{"compound": "ZnTe0.5625S0.4375/Al0.75In0.25P grown on Ge(110)", "method": "ML-HSE06 + spin-orbit coupling", "remark": "this method failed a lab check", "conduction band discontinuity ΔE_c (positive if higher in In0.25Al0.75P) [eV]": -0.32}
{"compound": "amorphous Si0.53Ca0.32W0.15O0.39N0.96", "method": "ML-r²SCAN", "remark": "a learned potential made the glass", "static k value": 12.2}
{"compound": "potassium cadmium mercury arsenide (KCd9HgAs7)", "space_group": "P42/nmc", "method": "ML-r2SCAN+rVV10", "predicted energy gap [eV]": 0.00}
{"compound": "zirconium lutetium oxide (ZrLu2O6)", "space_group": "Cm", "method": "ML-r2SCAN+U", "electron effective mass [m0]": 3.2}